ordered Sn0.875Ge1.125O3 [#36]
functional: ML-r2SCANh
remark: without LO-TO splitting
highest Γ-point phonon frequency: 890 cm-1

Sr2Pt2In2N [I41/amd], (101) surface
functional: ML-r2SCAN
WF: 2.69 eV